Predictions of a model fitted to DFT for known or invented materials.

Task: estimate the ML-r2SCAN, quasi-harmonic to first order result for Ag$_{11}$Mg$_{9}$Cr$_{4}$ in I4/mmm.
Answer: α$_{V}$/3 at 300 K (r2SCAN) 19.4 ppm/K

Task: estimate the ML-r2SCAN, quasi-harmonic to first order result for Sr$_{2}$SnC$_{3}$ in P$\bar{1}$.
Answer: α$_{V}$/3 at 300 K (r2SCAN) 12.0 ppm/K